Rough figures, taken from calculations and perturbed at random.

Approximate r²SCAN (Ansatz, on a learned potential's structure, coarse mesh) puts the ΔE_seg per defect for a (10-13) grain boundary in Ru with S in hole 1 at -0.66 eV.
With approximate r²SCAN, the (5+/1+) CTL above the VBM for Sn_In–N_O in ZnGaInO₄ (No. 10, an ordered alloy) (remark: N_O–Sn_In(+5) may not be converged) is 0.1 eV.
Method: approximate HSE; property: pairing energy for neutral defects (positive = bound); structure: v_O–Mg_Al in rhombohedral AlLaO₃; value: about 4.1 eV.
Approximate HSE energy barrier for migration within the (0 0 1) plane for Ta migration by the interstitial mechanism in YOF (R-3m, rhombohedral, charge +5) (remark: In r2SCAN a form with the displaced host atom further from the guest, or the host further rearranged, lies up to 0.3 eV below the lowest compact form; In r2SCAN the search met a form with two or more host atoms on other elements' sites, 3.6 eV under the path's top; The r2SCAN search in 96 sites also met a path whose top is at only about 2.0 eV): about 3.6 eV.
The short answer is that the approximate HSE pairing energy for EF = Ev + Eg/2 (positive = bound) for P_Ge–In_Ge in Ge is about 0.30 eV.
For reference, the approximate HSE pairing energy for (Be_Si-Sc_Si)′ from Be_Si′ + Sc_Si× (positive = bound) for Sc_Si–Be_Si in 4H-SiC (No. 186) (remark: Be_Si–Sc_Si can rearrange into a lower defect) is about 0.61 eV.
For GaAs on Ge(001) with S incorporated on Ge sites at the interface (0.78×10¹⁴ per cm²), the shift in band alignment of GaAs with respect to germanium at the approximate r²SCAN level of theory is about 0.2 eV.
Note that the approximate r²SCAN E(d = 4.17 Å) − E(nearest pair) for q = 0 (lowest found) for N on O's site next to Si on Sc's site in cubic Sc2O3 (Ia-3) is 0.6 eV.
With approximate r²SCAN, the solute energy difference (germanium interior minus silicon interior) for Ge on (110) Si with Tl substitution for either Ge or Si at the interface (1.59×10¹⁴ per cm²) is about -0.34 eV.
Approximate r²SCAN predicts the interface segregation energy with respect to a bulk-like site in GaAs for an interstitial hydrogen atom at the interface of AlAs grown on (001)-oriented GaAs (1.56×10¹⁴ per cm²) (remark: a nearly equal site gives another shift) to be -0.01 eV.
With exchange and correlation described by approximate r²SCAN, the formation energy of a vacancy for diffusion of the Si_Ni-v_Ni complex in Ni is about 1.31 eV.
The approximate r²SCAN+rVV10 prediction for the work of separation of Ca-ended CaSnO₃(010) (orthorhombic perovskite type) covered by Tl(0001) (remark: this method failed a lab check: a work of adhesion's change between two substrates) is 0.8 J/m2.
Approximate r²SCAN with HSE06 band edges electron injection barrier for a film of NbZn₃ on AlAs(001) (remark: this method failed its lab check): 1.0 eV.
